ML-r²SCAN gives HfK6O12Pt4Sr2 (space group P2_1) (remark: without LO-TO splitting) a top zone-centre optical mode of 727 cm^-1. ML-B3LYP gives PbFe2O4 (space group Pnma) (remark: without LO-TO splitting) a top zone-centre optical mode of 639 cm^-1. ML-r²SCAN predicts that ordered Li2Se0.5S0.5 (space group P4mm) (remark: without LO-TO splitting) has a top zone-centre optical mode of 434 cm^-1. ML-r²SCAN predicts that Na2O4Se (space group Fddd) (remark: without LO-TO splitting) has a top zone-centre optical mode of 894 cm^-1. ML-r²SCAN+rVV10 gives Br9Rb3Tb2 (space group R-3c) (remark: without LO-TO splitting) a top zone-centre optical mode of 201 cm^-1. ML-r²SCAN+U predicts that F5K2Mo (space group Pnma) (remark: without LO-TO splitting) has a top zone-centre optical mode of 557 cm^-1. ML-r²SCAN gives As3Ni (space group Im-3) (remark: without LO-TO splitting) a top zone-centre optical mode of 273 cm^-1. ML-r²SCAN gives BaO3Po (space group Imma) (remark: without LO-TO splitting) a top zone-centre optical mode of 565 cm^-1. ML-r²SCAN+U+rVV10 predicts that Br12CaCl4Cu3Fe4 (space group P-1) (remark: without LO-TO splitting) has a top zone-centre optical mode of 321 cm^-1. ML-r²SCAN gives CaF6SrZn (space group P-31c) (remark: without LO-TO splitting) a top zone-centre optical mode of 461 cm^-1. ML-r²SCAN gives AgBiSTe (space group P4/nmm) (remark: without LO-TO splitting) a top zone-centre optical mode of 224 cm^-1. ML-r²SCAN+rVV10 predicts that SeO2Cl2·H2O (space group Pmn21) (remark: without LO-TO splitting) has a top zone-centre optical mode of 3574 cm^-1. ML-r²SCAN gives GeOSe2Sr (space group P2_12_12_1) (remark: without LO-TO splitting) a top zone-centre optical mode of 805 cm^-1. ML-r²SCANh gives CuSc2GaO5 (space group P-6m2) (remark: without LO-TO splitting) a top zone-centre optical mode of 759 cm^-1. ML-r²SCAN+rVV10 predicts that I3Sc (space group P6_3/m) (remark: without LO-TO splitting) has a top zone-centre optical mode of 249 cm^-1. ML-r²SCAN+rVV10 gives Se8Si3Te (space group R-3m) (remark: without LO-TO splitting) a top zone-centre optical mode of 409 cm^-1. ML-r²SCAN+U predicts that BeMg32O40V7 (space group P4/m) (remark: without LO-TO splitting) has a top zone-centre optical mode of 680 cm^-1. ML-r²SCAN predicts that Cr3LuS8Sn (space group R3m) (remark: without LO-TO splitting) has a top zone-centre optical mode of 377 cm^-1. ML-r²SCAN gives AlGe3Ta5 (space group P6_3/mcm) (remark: without LO-TO splitting) a top zone-centre optical mode of 378 cm^-1. ML-r²SCAN+rVV10 predicts that BBi2K3O2Se4 (space group P312) (remark: without LO-TO splitting) has a top zone-centre optical mode of 1493 cm^-1. ML-r²SCANh gives Ba2InTaO6 (space group Fm-3m) (remark: without LO-TO splitting) a top zone-centre optical mode of 835 cm^-1. ML-r²SCAN gives MgNiO12Sb4Sn2 (space group R3) (remark: without LO-TO splitting) a top zone-centre optical mode of 723 cm^-1. ML-r²SCAN gives LaNdIn10CoIr (space group C2/m) (remark: without LO-TO splitting) a top zone-centre optical mode of 223 cm^-1. ML-r²SCAN+U predicts that Er2O7Pb2 (space group Fd-3m) (remark: without LO-TO splitting) has a top zone-centre optical mode of 667 cm^-1. ML-HSE predicts that Li4Mo4Se7S7 (space group P-1) (remark: without LO-TO splitting) has a top zone-centre optical mode of 521 cm^-1. ML-r²SCAN predicts that Hf2V9Zr (space group R-3m) (remark: without LO-TO splitting) has a top zone-centre optical mode of 308 cm^-1. ML-r²SCAN predicts that BiO6Sc3 (space group P-1) (remark: without LO-TO splitting) has a top zone-centre optical mode of 669 cm^-1. ML-r²SCAN predicts that AgAuF4 (space group Pa-3) (remark: without LO-TO splitting) has a top zone-centre optical mode of 545 cm^-1. ML-r²SCAN+U gives Fr4O5Tc (space group I4) (remark: without LO-TO splitting) a top zone-centre optical mode of 737 cm^-1. ML-r²SCAN gives NiCoV4O12 (space group C2) (remark: without LO-TO splitting) a top zone-centre optical mode of 975 cm^-1. ML-r²SCAN predicts that C7NRe24Ta7U (space group Pm-3m) (remark: without LO-TO splitting) has a top zone-centre optical mode of 590 cm^-1. ML-r²SCAN gives CrN4SrZn2 (space group I-42m) (remark: without LO-TO splitting) a top zone-centre optical mode of 845 cm^-1.